ScTaO$_4$ (Pbcn, No. 60), vacancy-mediated Sc self-diffusion, ion charge: 3, path: the easiest | ML-r²SCAN on a learned potential's paths | migration barrier: 2.35 eV
ErH2 on Ge(001) | ML-r²SCAN with HSE06 band edges (remark: this method failed a lab check; 4f levels left out) | electron barrier: 0.29 eV
Er$_2$O$_2$Se(01$\bar{1}$1)/As$_2$Se$_3$(010) | ML-r²SCAN+rVV10 with HSE06 band edges (remark: 4f levels left out) | valence offset (film less substrate): 0.40 eV
Hf$_2$Co (I4/mcm, No. 140), (101) surface plane | ML-r²SCAN | work function: 3.77 eV
CsInAl$_2$Cl$_8$ (R$\bar{3}$, No. 148), (41$\bar{5}$0) surface plane, from the bulk band edges | ML-HSE | ionization potential: 7.45 eV
BaSc2ZnO5 (Pnma), (110) surface, from the bulk band edges | ML-HSE | ionization potential: 5.52 eV
SiO$_2$/SrPt interface | ML-r²SCAN (remark: a learned potential made the glass) | unrelaxed work of separation: 1.66 J/m²
ordered In$_{0.5}$Al$_{0.5}$Cl$_2$ (P2$_1$/c, No. 14) | ML-r²SCAN | bulk modulus: 9.1 GPa
YGa$_{0.75}$Sc$_{0.25}$O$_3$/LaAl$_{0.75}$Ga$_{0.25}$O$_3$ heterostructure, pseudomorphic on YGa$_{0.75}$Sc$_{0.25}$O$_3$(001) | an ML model of a dielectric-dependent hybrid + spin-orbit coupling (remark: this method failed a lab check) | electron barrier from the first layer into the second: -0.69 eV
Ca$_3$Y$_4$S$_8$ (Im$\bar{3}$, No. 204), (310) surface plane | ML-r²SCAN | work function: 2.54 eV
HgCdBe$_3$Se$_5$ (P2$_1$, No. 4) | ML-r²SCAN+rVV10 | formation energy: -0.72 eV/atom
amorphous Al$_{0.88}$Ta$_{0.12}$O$_{0.81}$N$_{0.54}$ | an ML model of a learned potential | density: 3.98 g/cm³
inverse spinel MgIn$_2$O$_4$ (P4$_1$22, No. 91), point defect F$_{O}$ | ML-HSE (remark: further charges may be stable) | transition level above valence band (+1/0): 3.10 eV
LaScZnGa (F$\bar{4}$3m, No. 216) | ML-r²SCAN | plasma frequency: 3.36 eV
BaGa$_2$TiN$_4$ (I$\bar{4}$2m, No. 121) | ML-r²SCAN | mean lattice thermal conductivity with one isotope of each element at 300 K by the Boltzmann equation in r2SCAN: 11.1 W/(m K)
HoRh(100) on ferroelectric orthorhombic HfO$_2$(110), coincidence cell 3 | ML-r²SCAN+rVV10 with HSE06 band edges (remark: this method failed a lab check; 4f levels left out) | electron barrier: 1.74 eV
W$_3$N$_2$ (P6$_3$/mmc, No. 194), (10$\bar{1}$1) surface plane | ML-r²SCAN | work function: 4.81 eV
Ba3Ag2Sc (P4/mmm) | ML-r²SCAN | estimated band gap: 0.00 eV
amorphous As14In22Ge41S23 | ML-r²SCAN with HSE06's shift (remark: a learned potential made the glass; this method failed a lab check) | estimated Tauc gap: 0.42 eV
HfO$_2$/crystalline Ta$_3$ScN$_4$ interface | ML-r²SCAN (remark: a learned potential made the glass; this method failed a lab check) | effective work function: 4.08 eV
AlAs0.6875Sb0.3125/In0.25Al0.4375Ga0.3125As on GaAs(001) | ML-HSE06 + spin-orbit coupling (remark: this method failed a lab check) | electron barrier from the first layer into the second: 0.11 eV
Ca7SnN6 (Ibam) | ML-r²SCAN (remark: without LO-TO splitting) | highest zone-center phonon: 639 cm-1
RbKTcF$_6$ (P$\bar{3}$1c, No. 163) | ML-HSE | estimated band gap: 4.61 eV
Si$_2$O$_3$(WO$_3$) (C2, No. 5) | ML-r²SCAN+rVV10 | estimated band gap: 0.65 eV
P4/nmm CaHCl(001) on Cm AlGa3N4(010) [wurtzite (11-20)] | ML-r²SCAN+rVV10 with HSE06 band edges | valence offset (film less substrate): -1.21 eV
Tl(0001) bonded to TeO$_2$(100) | ML-r²SCAN+rVV10 with HSE06 band edges | electron barrier: 1.50 eV
ML GeS supported on HfTe$_2$ | ML-r²SCAN+rVV10 with HSE06 band edges (remark: this method failed a lab check) | electron barrier: 1.72 eV
cubic ZnS(100)/InGaAs$_2$(100) [zincblende (110)] | ML-r²SCAN+rVV10 with HSE06 band edges | valence offset (film less substrate): -1.40 eV
InAs(110)/SrZn$_2$P$_2$(0001) | ML-r²SCAN+rVV10 with HSE06 band edges | valence offset (film less substrate): -0.05 eV
ML WSSe (Se side down) supported on AuIn$_2$(111) | ML-r²SCAN+rVV10 | unrelaxed work of separation: 0.39 J/m²
Y$_4$Co$_{19}$Ir (Imm2, No. 44) | ML-r²SCAN | plasma frequency: 2.84 eV
Cu$_3$Sn(100)/ZrOS(100) | ML-r²SCAN+rVV10 (remark: this method failed a lab check) | work of separation: 1.33 J/m²